README: all listed values are machine-learned estimates of what the stated method would give and should not be cited as calculations or measurements. Some random noise has been added.

In the case of the Tl(0001)-on-rock salt-type TaC(001) interface carrying 3.0 atoms of N per square nanometre (remark: this method has passed no lab check, and failed one on pairs that react), the separation energy per unit area (after relaxation, impurity kept on the side that minimizes the energy) from ML-estimated r2SCAN+rVV10 is 0.92 J/m².
ML-estimated r2SCAN puts the impurity-modified work of separation for Zn(0001) in contact with V-ended A15-type V3Si(111) across an interface containing O at 0.43 monolayer coverage (remark: not checked against measurements) at 1.0 J/m².
The value we adopt for the ML-estimated r2SCAN relaxed interfacial work of separation of the interface between Nb(110) and MgO(001) (rock salt structure) containing 4.3 atoms of N per square nanometre (remark: not checked against measurements) is 0.4 J/m2.
The relaxed separation energy per unit area that ML-estimated r2SCAN+rVV10 assigns to a layer of Pt(111) on a substrate of B-ended aluminium diboride-type TiB2(0001) with Zr at a dose of 9.0e14 cm^-2 sandwiched between them (remark: this method has passed no lab check, and failed one on pairs that react) is about 5.3 J/m2.
In the ML-estimated r2SCAN description of Ru(0001) in contact with MoO2(100) (tugarinovite structure) across an interface containing F impurities at 1.1e15 cm⁻² (remark: not checked against measurements), the relaxed separation energy per unit area is 0.63 J/m².
Entry for the Rh(111)-on-Hf-ended SrHfO3(101) (orthorhombic perovskite structure) interface carrying 7.5 atoms/nm² of H (remark: this method failed a lab check: a work of adhesion's change between two substrates): ML-estimated r2SCAN+rVV10 relaxed separation energy per unit area = 1.22 J/m².
We report the ML-estimated r2SCAN+rVV10 work of separation after relaxation for Re(0001) on Pb-ended tetragonal perovskite-type PbTiO3(100) with S at a coverage of 0.40 ML where the two meet (remark: this method failed a lab check: a work of adhesion's change between two substrates) as 0.5 J/m2.
This section concerns Au(001)/anti-CdI2-type Nb2C(01-12) with 0.43 ML of O between film and substrate (remark: this method has passed no lab check, and failed one on pairs that react), whose relaxed work of separation (impurity left on the energetically preferred surface) in ML-estimated r2SCAN+rVV10 is 1.6 J/m².
Result for the Ag(111)/fluorite-type NiSi2(111) interface after the addition of 4.0e14 C atoms per square centimetre (remark: this method has passed no lab check, and failed one on pairs that react), ML-estimated r2SCAN+rVV10 level, relaxed separation energy per unit area: 1.71 J/m2.
For the interface between Be(0001) and Nb-ended NbB2(0001) (aluminium diboride structure) containing O at 0.62 monolayer coverage (remark: this method has passed no lab check, and failed one on pairs that react), the work of separation (relaxed, with the impurity staying on whichever surface gives the lower energy) at the ML-estimated r2SCAN+rVV10 level of theory is 1.5 J/m².
What does ML-estimated r2SCAN give for the relaxed interfacial work of separation of NiAl(110) bonded to MoC(10-10) (tungsten carbide structure) with S at a dose of 8.2e14 cm^-2 in between (remark: not checked against measurements)? 0.0 J/m2.
Method: ML-estimated r2SCAN; property: interfacial work of separation; structure: an overlayer of Ru(0001) on matlockite-type BiOCl(001) with Mg at a dose of 7.9e14 cm^-2 at the buried interface (remark: not checked against measurements); value: 0.7 J/m².
The predicted relaxed film-substrate work of separation for the interface between Al3Sc(111) and C40-type TaSi2(0001) containing 5.1 Cl atoms per square nanometre (remark: not checked against measurements), using ML-estimated r2SCAN, is 0.52 J/m².
